tetragonal Hf2Ni2EuSb (space group P4/mmm) by ML-r²SCAN (remark: without LO-TO splitting) => ω_max(Γ) 226 cm-1
monoclinic Cu4WO5 (space group Cm) by ML-r²SCAN (remark: without LO-TO splitting) => ω_max(Γ) 870 cm-1
orthorhombic CaFeScO4 (space group Pmc2_1) by ML-r2SCAN+U (remark: without LO-TO splitting) => ω_max(Γ) 695 cm-1
Sr4Zr3GeO12 (space group P-1) by ML-r²SCAN (remark: without LO-TO splitting) => ω_max(Γ) 809 cm-1
tetragonal thorium silicate (ThSiO4) (space group I4_1/a) by ML-PBEsol+U (remark: without LO-TO splitting) => ω_max(Γ) 879 cm-1
triclinic Na3Zn2Bi3Te6S2 (space group P1) by ML-r2SCAN+rVV10 (remark: without LO-TO splitting) => ω_max(Γ) 298 cm-1
monoclinic SrPaGaO5 (space group C2/c) by ML-r²SCAN (remark: without LO-TO splitting) => ω_max(Γ) 787 cm-1
Si3As2S3 (space group P-1) by ML-r2SCAN+rVV10 (remark: without LO-TO splitting) => ω_max(Γ) 579 cm-1